Machine-learning estimates, not calculations

crystal & method & remark & interface separation energy [J m-2] \\
\hline
ZnSnP$_2$(101) grown on ilmenite-type CaSnO$_3$(01-12) & estimated r2SCAN+rVV10 & - & 0.81 \\
YFeO$_3$(110) grown on YScO$_3$(110) & estimated r2SCAN+rVV10 & - & 4.08 \\
PrPt$_2$(110) grown on HfSiO$_4$(101) & estimated r2SCAN+rVV10 & this method failed a lab check: work of separation & 2.12 \\
Fm-3m ZrB12(111) on P-31m PbSb2O6(11-20) & estimated r2SCAN+rVV10 & this method failed a lab check: work of separation & 3.14 \\